Neural-network predictions for materials that may not exist.

We ran ML-HSE on a La dopant on a Sr site in Ga2SrO4 (P21/c) (remark: further charges may be stable) and found that its transition level above valence band (+1/0) is 4.8 eV.
We ran ML-r²SCAN on Zr4Mo3Tc5 (P-6m2) and found that its estimated band gap is 0.0 eV.
When Ni3Ga in contact with a-SiO2 is calculated with ML-r²SCAN (remark: a learned potential made the glass), the unrelaxed work of separation is 0.4 J/m².
When C3H5CuBrN3S (P21/c) is calculated with ML-r²SCAN+rVV10, the estimated band gap is 2.5 eV.